## Bi2Mg8Te5 (C2)
ML-r2SCAN+rVV10 results
phonon free energy at 200 K: -3 meV per atom

## orthorhombic Ba$_2$In$_2$O$_5$ (Ama2, No. 40)
ML-r2SCAN+U results
phonon free energy at 200 K: 28 meV per atom

## CaBa3O4 (Pmmm)
ML-r²SCAN results
phonon free energy at 200 K: 10 meV per atom

## tetragonal W$_2$Al$_5$ (P4/mbm, No. 127)
ML-r²SCAN results
phonon free energy at 200 K: 30 meV per atom

## orthorhombic Ba$_7$Sr$_{16}$CaSb$_{16}$ (Pca2$_1$, No. 29)
ML-r2SCAN+rVV10 results
phonon free energy at 200 K: -24 meV per atom

## Ra2NiO4 (I4/mmm)
ML-r2SCAN+U results
phonon free energy at 200 K: 25 meV per atom

## triclinic PbO (P1, No. 1)
ML-r2SCAN+rVV10 results
phonon free energy at 200 K: 10 meV per atom

## monoclinic CsLiSO$_4$ (P2$_1$/c, No. 14)
ML-r²SCAN results
phonon free energy at 200 K: 65 meV per atom

## monoclinic CdAu$_2$F$_8$ (P2$_1$/c, No. 14)
ML-r²SCAN results
phonon free energy at 200 K: 29 meV per atom

## monoclinic Ac$_2$NiO$_4$ (C2/m, No. 12)
ML-r2SCAN+U results
phonon free energy at 200 K: 30 meV per atom

## rhombohedral LaRh(BO$_3$)$_2$ (R$\bar{3}$, No. 148)
ML-r²SCAN results
phonon free energy at 200 K: 87 meV per atom

## orthorhombic AsCrTiS$_4$ (Imma, No. 74)
ML-r²SCAN results
phonon free energy at 200 K: 27 meV per atom

## Ba3Li3EuFe2Bi5 (P21/c)
ML-r2SCAN+rVV10 results
phonon free energy at 200 K: -14 meV per atom

## Zn2WS4 (Pnma)
ML-r²SCAN results
phonon free energy at 200 K: 19 meV per atom

## orthorhombic CaO$_2$ (Pmma, No. 51)
ML-r²SCAN results
phonon free energy at 200 K: 52 meV per atom

## trigonal Hf$_2$Sc$_4$Ge$_3$Se$_5$ (P$\bar{3}$m1, No. 164)
ML-r2SCAN+rVV10 results
phonon free energy at 200 K: 8 meV per atom

## orthorhombic ThTa$_3$Te$_6$ (Immm, No. 71)
ML-r2SCAN+rVV10 results
phonon free energy at 200 K: -7 meV per atom

## AgBSeS (Cc)
ML-r²SCAN results
phonon free energy at 200 K: 27 meV per atom

## triclinic MnOF (P$\bar{1}$, No. 2)
ML-r²SCAN results
phonon free energy at 200 K: 53 meV per atom

## PdBe (P213)
ML-r²SCAN results
phonon free energy at 200 K: 37 meV per atom

## double perovskite Sr$_2$LuTaO$_6$
ML-r²SCAN results
phonon free energy at 200 K: 41 meV per atom

## trigonal MgTaO$_2$N (P$\bar{3}$, No. 147)
ML-r²SCAN results
phonon free energy at 200 K: 64 meV per atom

## triclinic Li$_3$ReO$_2$(CN)$_4$ (P$\bar{1}$, No. 2)
ML-r²SCAN results
phonon free energy at 200 K: 86 meV per atom

## Ni2W3O8 (P63mc)
ML-r2SCAN+U results
phonon free energy at 200 K: 63 meV per atom